# Learned estimates of DFT results for real and hypothetical materials

Formula  Space group  Method  Spin-orbit-induced spin splitting in the valence band [meV]
NaAgAs2O3F6  C2  ML-r²SCAN+SOC  1.0
N12H11ClO  Cc  ML-r²SCAN+SOC  0.0
C22H16F6O2S2  P-1  ML-r²SCAN+SOC  0.0
SnBrCl  Pnma  ML-r²SCAN+SOC  0.0
RbSr2ReN4  Pmn21  ML-r²SCAN+SOC  0.1
Sr3Zn3Te2O12  Ia-3d  ML-r²SCAN+SOC  0.0
S21H17ClFCu3O2  P1  ML-r²SCAN+SOC  1.4
silver niobate  R3c  ML-r²SCAN+SOC  21.1
RbCaSiO3(OH)  P21  ML-r²SCAN+SOC  0.2
C16H14P4Cl5N  Cmmm  ML-r²SCAN+SOC  0.0
Na16TaNb7V8Se32  P21  ML-r²SCAN+SOC  0.8
Te3WO8  P21/c  ML-r²SCAN+SOC  0.0